Predictions of a model fitted to DFT for real and hypothetical materials (not calculations)

* trigonal AgCu₂TaS₄ (space group P3m1): ML-r2SCANh energy of formation -0.67 eV/atom
* Hf2Zr2SiBSe2 (space group P-43m): ML-DFT (r2SCAN) energy of formation -1.11 eV/atom
* hexagonal Cs₂K₃LiAs₂ (space group P6₃/mmc): ML-r2SCAN+rVV10 energy of formation -0.54 eV/atom
* orthorhombic Ba₂SeTe (space group Pmmn): ML-r2SCAN+rVV10 energy of formation -2.25 eV/atom
* trigonal CaSc₂O₃ (space group P-3m1): ML-DFT (r2SCAN) energy of formation -3.17 eV/atom
* hexagonal Ta₄ZnC₃ (space group P6₃/mmc): ML-DFT (r2SCAN) energy of formation -0.59 eV/atom
* CaLa3As3S (space group P63/mmc): ML-DFT (r2SCAN) energy of formation -1.92 eV/atom
* YScGa6 (space group P-6m2): ML-DFT (r2SCAN) energy of formation -0.51 eV/atom